Estimates for ideal, clean interfaces

{"formula": "Pm-3m NdZn(110) on P63/mmc Ti2AlN(0001)", "xc": "estimated r2SCAN+rVV10", "ideal work of separation (W_sep) [J m⁻²]": 3.03}